# A fitted model's guesses for known or invented materials (not calculations)

[ML-r2SCAN+rVV10] amorphous Se41Zn32Al27 oxide (remark: a learned potential made the glass): Young's modulus = 64 GPa
[ML-RPBE] trigonal TiGe₃N₅ (P3m1), (0001) surface: adsorption energy of N by RPBE = 2.72 eV
[ML-r2SCAN+rVV10] trigonal Si₃N₄(10-10)/thortveitite-type In₂Si₂O₇(010) interface (remark: this method failed a lab check): work of separation = 2.89 J/m²
[ML-r2SCAN with HSE06 band edges] ZrCu₅/β-Ga₂O₃(100) stack (remark: this method failed a lab check): electron barrier = 0.24 eV
[ML-r²SCAN] SrMg3Ag (P21/m): shear modulus = 14.1 GPa
[ML-r²SCAN] Sc4Ir3Al (P4/mmm): plasma frequency = 3.53 eV
[ML-r2SCAN with HSE06 band edges] Mg₃La/Ge(001) stack (remark: this method failed a lab check): electron barrier = 0.30 eV
[ML-r²SCAN] monoclinic Ti₂GeN₄ (P2₁/m): predicted band gap = 0.57 eV